compound	space group	method	shear modulus [GPa]
Fe₁₁H₆NO₂₃P₂V	P4̄2m, tetragonal	ML-r2SCAN+U	43.3
Mg7Ni2Au2	Imm2	ML-DFT-r2SCAN	30.1
Sc2Pd2Au	Immm	ML-DFT-r2SCAN	31.6
Al₈Ir₂W	Immm, orthorhombic	ML-DFT-r2SCAN	106